Surrogate-model predictions:

ML-DFT-r2SCAN run on orthorhombic SnAl2ZnAs4 in Pmn21, No. 31, absolute temperature 300 K finished: 90% thermal conductivity accumulation frequency = 98 cm⁻¹
ML-DFT-r2SCAN run on rhombohedral indium fluoride (InF3) in R-3c, No. 167, absolute temperature 300 K finished: 90% thermal conductivity accumulation frequency = 166 cm⁻¹
ML-r2SCAN+U run on monoclinic K2FeTe2O8 in P21, No. 4, absolute temperature 300 K finished: 90% thermal conductivity accumulation frequency = 214 cm⁻¹
ML-DFT-r2SCAN run on Gd2YNb3O12 in C2/c, at 300 K finished: 90% thermal conductivity accumulation frequency = 296 cm⁻¹